Estimates for ideal, clean interfaces

Compound, Functional, Remark, Ideal work of separation [J/m2]
P63/mmc Hf(10-10) on I41/a CaMoO4(001), ML-r2SCAN+rVV10, this method failed a lab check: work of separation, 3.31